# Estimates from a network trained on simulations for known or invented materials (not simulated directly)

## Cs2TeBrClF4 (#15), (001) surface
ML-r2SCAN meta-GGA results
valence band maximum below the vacuum level: 6.56 eV